Estimated by a model fitted to DFT

cubic YNiSb (110)/monoclinic ZrSe3 (001); ML-estimated r2SCAN+rVV10; separation work 1.2 J/m2
tetragonal CuMnAs (001)/cubic Si (110); ML-estimated r2SCAN+rVV10 (remark: this method failed a lab check: work of separation); separation work 2.9 J/m2
cubic Cr (111)/cubic Cu (100); ML-estimated r2SCAN+rVV10; separation work 3.2 J/m2
Fm-3m KBr(110) on Pn-3m SiC2N4(100); ML-estimated r2SCAN+rVV10; separation work 0.7 J/m2
cubic Ni3Ge (110)/cubic CoAl (110); ML-estimated r2SCAN+rVV10; separation work 4.3 J/m2
tetragonal LaOCl (001)/rhombohedral InSe (0001); ML-estimated r2SCAN+rVV10; separation work 0.2 J/m2
Fd-3m TiW(100) [bcc (100)] on Fm-3m Cu(100); ML-estimated r2SCAN+rVV10; separation work 3.5 J/m2
hexagonal PtSn (10-10)/rhombohedral KYS2 (0001); ML-estimated r2SCAN+rVV10 (remark: this method failed a lab check: work of separation); separation work 0.4 J/m2